These calculated values have been blurred a little, so none is exact

bixbyite In2O3, W on the In sublattice as a nearest neighbour of the Sn-on-In substitution by approximate HSE06 -> Fermi-level-dependent binding energy at the host's own trapped hole's level -1 eV
rutile GeO2 [P42/mnm], oxygen vacancy paired with interstitial hydrogen by approximate HSE06 -> pair binding energy (v_O(+2) + H_i(+1) → v_O–H_i(+3)) -0.21 eV
wurtzite GaN, nearest-neighbor pair of Cd at a Ga site and an Al_Ga substitution by approximate HSE06 -> energy lowering upon pairing, Al_Ga(0) + Cd_Ga(0) → Al_Ga–Cd_Ga(0) 0.33 eV
monoclinic HfO2, Sc on Hf's site next to interstitial F by approximate HSE06 (remark: Sc_Hf–F_i(0) can rearrange into a lower defect; the host may rearrange around Sc_Hf–F_i(0); the host may rearrange around Sc_Hf–F_i(-1); Sc_Hf–F_i can rearrange into a lower defect) -> CBM-referenced depth of ε(0/-1) 4.86 eV
fluorite CaF2, vacancy on the calcium site by approximate HSE06 -> ε(-1/-2) referenced to the valence band edge 1.97 eV
HfZrO4 [Pc], vacancy left by a missing O atom with one Si atom in place of a host Hf atom as its nearest neighbour, an ordered alloy by approximate HSE06 -> location of ε(0/-1) above the valence band edge 5.3 eV
diamond, complex of N at a C site and P substituting for C by approximate HSE06 -> fixed-charge binding energy for N_C(+1) + P_C(+1) → N_C–P_C(+2) -0.85 eV
α-quartz SiO2, extra Cu atom between lattice sites with the Ga-on-Si substitution as its nearest neighbour by approximate HSE06 -> ε(+1/0) referenced to the valence band edge 3.07 eV